Learned estimates of DFT results for known or invented materials (not simulated directly):

ML-r2SCAN meta-GGA gives LaNi4Ga (Cmmm) a shear modulus G of 59 GPa.

ML-r2SCAN meta-GGA predicts that Sc4Nb2C5 (No. 8) has a shear modulus G of 125 GPa.

ML-r2SCAN+U predicts that NiSc2O4 (No. 2) has a shear modulus G of 78 GPa.

ML-r2SCAN meta-GGA predicts that Y9Sn4S10 (Cmmm) has a shear modulus G of 38.9 GPa.

ML-r2SCAN+U gives TlB2O4Cl (No. 2) a shear modulus G of 24.1 GPa.

ML-r2SCAN meta-GGA predicts that Pt3AuO6 (No. 65) has a shear modulus G of 58 GPa.

ML-r2SCAN meta-GGA predicts that Mg2Pd3Sn (No. 164) has a shear modulus G of 39.1 GPa.

ML-r2SCAN meta-GGA gives La4Hg2Ga5 (No. 10) a shear modulus G of 27.2 GPa.